Estimates for ideal, clean interfaces

With estimated r²SCAN+rVV10, we obtain for cubic NbN(100) on MoP(101̄0) a separation work of 3.17 J m⁻².

Calculations on TiC(100) on BaMoO₃(100) with estimated r²SCAN+rVV10 yield a separation work of 1.93 J m⁻².

Calculations on TiAl(101) on Li2CO3(001) (zabuyelite structure) with estimated r²SCAN+rVV10 (remark: this method failed a lab check: a work of adhesion's change between two substrates) yield an ideal work of separation (W_sep) of 0.67 J m⁻².

With estimated r²SCAN+rVV10, we obtain for Sc₃InN(111) on Mg(101̄1) a separation work of 2.04 J m⁻².

Calculations on PrMg(110) on ThRh₃(110) with estimated r²SCAN+rVV10 yield a separation work of 3.97 J m⁻².

Calculations on NiAl(110) on OsB2(110) (ruthenium diboride structure) with estimated r²SCAN+rVV10 (remark: this method has passed no lab check, and failed one on pairs that react) yield an ideal work of separation (W_sep) of 3.46 J m⁻².

With estimated r²SCAN+rVV10, we obtain for Nb₃Si₂(110) on LaScO₃(100) (remark: this method failed a lab check: work of separation) a separation work of 2.08 J m⁻².

Calculations on MgSb₂O₆(001) on Ca₄Sb₂O(001) with estimated r²SCAN+rVV10 yield a separation work of 2.52 J m⁻².

With estimated r²SCAN+rVV10, we obtain for P63/mmc Ru(0001) on Pm-3n Mo3Ga(100) a separation work of 4.94 J m⁻².

Calculations on Cr₂AlC(101̄0) on LaSeF(101̄0) with estimated r²SCAN+rVV10 (remark: this method failed a lab check: work of separation) yield a separation work of 0.45 J m⁻².

With estimated r²SCAN+rVV10, we obtain for SrO(100) on AgAlTe₂(103) a separation work of 0.5 J m⁻².

With estimated r²SCAN+rVV10, we obtain for Fm-3m TaC(100) on Fd-3m Bi2Ru2O7(100) a separation work of 1.94 J m⁻².